Surrogate-model predictions

Task: estimate the estimated r²SCAN+rVV10 result for P213 PtAl(111) on P63mc InN(0001)B (remark: this method failed a lab check: work of separation).
Answer: ideal work of separation 3.61 J m⁻²